A fitted model's guesses for materials that may not exist (not simulated directly).

Q: What does ML-r2SCAN+rVV10 give for CdGa2O4 (cadmium gallate) (Cmce, orthorhombic) (at 300 K)?
A: The lattice thermal conductivity in 100 nm grains is 4.7 W/(m K).

Task: estimate the ML-HSE result for KTeMgO4 (P321, trigonal).
Answer: estimated least direct gap with spin-orbit coupling 3.17 eV

Task: estimate the ML-r2SCAN+rVV10 with HSE06 band edges result for the InN (10-10)/TbVO4 (100) interface (remark: 4f levels left out).
Answer: conduction offset (film less substrate) -1.32 eV

Task: estimate the ML-r²SCAN result for the Y-Ag-Ga compound Y2AgGa8 (P4/mmm, tetragonal).
Answer: states at Fermi level with spin-orbit coupling 0.352 per eV per atom